To the reader: each result here is what a machine-learned model estimates the named functional would give, not a calculation or measurement. Some random noise has been added.

Using ML-predicted HSE06, we find that the total cluster binding energy for a vacancy with one As and three In on neighbouring lattice sites in Ge (remark: all defects neutral) is 4.4 eV.
Within ML-predicted HSE06, the association energy (energy released on pairing, with all species neutral) for a complex of the Au-on-Si substitution and one Ni atom in an interstitial position at nearest-neighbour separation in silicon comes to 1.6 eV.
According to ML-predicted HSE06, the attachment energy (one extra neutral interstitial joining a neutral cluster, positive if bound) for the defect in Si (Fd-3m) made by adding interstitial Hf to a vacancy with one N on neighbouring lattice sites equals about 4.5 eV.
For the MgBeV complex in germanium, the vacancy-dopant cluster binding energy (amount by which the neutral cluster lies below all its isolated neutral parts) expected from ML-predicted HSE06 is 2.6 eV.
Next is one Na atom in an interstitial position next to Bi at a site normally held by Ge in germanium, where ML-predicted HSE06 puts the defect binding energy (pair and separate parts all uncharged, positive means bound) at about 0.5 eV.
The ML-predicted HSE06 functional places the neutral-pair binding energy (positive when the pair is more stable than its separate neutral parts) for substitutional Na on the Ge site paired with an extra Pd atom between lattice sites at nearest-neighbour distance in germanium at about 2.4 eV.
We consider a vacancy with two As and two Al on neighbouring lattice sites in Ge, for which the ML-predicted HSE06 overall cluster binding energy (all species neutral, positive when more stable than the fully separated parts) is 3.8 eV.
System: an interstitial O atom paired with Mn occupying one Si site at nearest-neighbour distance in silicon; functional: ML-predicted HSE06; pair dissociation energy (energy needed to split the neutral pair into isolated neutral defects): 0.67 eV.
The ML-predicted HSE06 prediction for the pair binding energy (neutral charge states, negative if unbound) of the nearest-neighbour configuration of substitutional La on the Ge site and the Fe interstitial in SiGe is 2.4 eV.
With the ML-predicted HSE06 functional, the pair dissociation energy (energy needed to split the neutral pair into isolated neutral defects) for a single As atom replacing Si in the first coordination shell of a single F interstitial in SiGe (F-43m) works out to 1.9 eV.
The value we adopt for the ML-predicted HSE06 association energy (energy released on pairing, with all species neutral) of the nearest-neighbour configuration of F occupying one Ge site and the Sc-on-Ge substitution in SiGe (F-43m) is about 3.02 eV.
